# Properties predicted by machine learning (not simulated directly)

W7C9 (space group P3_121); ML-r2SCAN; G-modulus: 246 GPa
CoPdPt (space group C2/m); ML-r2SCAN; G-modulus: 79 GPa
LaGa3O3 (space group Pc); ML-r2SCAN; G-modulus: 38.4 GPa
CoNiBe6 (space group P4/mmm); ML-r2SCAN; G-modulus: 106 GPa
DyNi9In2 (space group P4/mbm); ML-r2SCAN; G-modulus: 69 GPa
K3Be2Fe6B14P28 (space group Cmmm); ML-r2SCAN; G-modulus: 77 GPa
AgCoS2 (space group P6_3/mmc); ML-r2SCAN; G-modulus: 33.9 GPa
CaDyScSe2S2 (space group P-1); ML-r2SCAN+rVV10; G-modulus: 36.9 GPa
V3MnGa (space group C2/m); ML-r2SCAN; G-modulus: 76 GPa
Mn3CuN (space group P-3m1); ML-r2SCAN; G-modulus: 81 GPa
K4Rb2Na2Nb3AgO12 (space group I-4); ML-r2SCAN; G-modulus: 14.7 GPa
TcAlSi (space group I4mm); ML-r2SCAN+rVV10; G-modulus: 173 GPa
Li2CdBi2 (space group P4/nmm); ML-r2SCAN+rVV10; G-modulus: 15.0 GPa
Ti2GeWN6 (space group Pna2_1); ML-r2SCAN; G-modulus: 89 GPa
Ca2Ir2O5 (space group R-3m); ML-r2SCAN+U; G-modulus: 49.0 GPa
Ti2OSe2 (space group P2_1/m); ML-r2SCAN+rVV10; G-modulus: 39.1 GPa